We used a machine-learned model to estimate what the named method would give for every value below; these are not calculations or measurements. Some random noise has been added.

The binding energy of the complex (energy released on pairing) for neutral defects obtained with ML-HSE06 for a lanthanum dopant on a silicon site complexed with a vanadium dopant on a germanium site in zinc-blende Si₀.₅Ge₀.₅ (ordered alloy phase) is 2.96 eV.
This section concerns a pair made of a Ti interstitial and a B substitutional (Ti_i–B_Si) in diamond cubic Si, whose E_bind for neutral defects (positive = bound) in ML-HSE06 is 2.1 eV.
Modelling a single Te3V defect in α-germanium after capturing an interstitial C atom (remark: all defects neutral) with ML-HSE06, one finds that the interstitial trapping energy is about 1.0 eV.
For sulfur at the germanium position next to a gold interstitial defect (S_Ge–Auᵢ) in zinc-blende SiGe (F-43m, No. 216, ordered arrangement of the alloy atoms), the binding energy (positive if they attract) (between neutral defects) expected from ML-HSE06 is 1.8 eV.
Our ML-HSE06 estimate of the binding energy for neutral defects (> 0 is attractive) for the Te_Si–Ta_Si pair in diamond cubic Si is about 1.06 eV.
For a system consisting of the (Ag_{Si}–Co_{i}) defect complex in Si, the ML-HSE06 association energy (neutral pair from neutral constituents, positive if bound) is 1.93 eV.
The ML-HSE06 data give the interstitial trapping energy for diamond cubic Si (Fd-3m) containing one Ti atom in an interstitial position attached to a vacancy whose nearest neighbours include two Ga (remark: all defects neutral) as about 2.1 eV.
In the ML-HSE06 description of interstitial W paired with Ba on the Si site in zinc-blende Si0.5Ge0.5 (F-43m, no. 216, compositionally ordered alloy), the association energy (energy released on pairing) for neutral defects is 2.1 eV.
With the ML-HSE06 functional, the binding energy (> 0 is attractive) for neutral defects for a complex of a Li interstitial defect and an In-for-Ge substitution in zinc-blende Si0.5Ge0.5 (an ordered alloy) works out to 1.8 eV.
Method: ML-HSE06; property: stepwise interstitial binding energy; structure: the TeV cluster in silicon (Si) with Ti at an interstitial site attached (remark: all defects neutral); value: 3.1 eV.
ML-HSE06 attachment energy (one extra neutral interstitial joining a neutral cluster, positive if bound) for a cluster of four Mg substituted next to a vacancy in diamond cubic Si (Fd-3m) after capturing one vanadium atom in an interstitial position: about 2.3 eV.
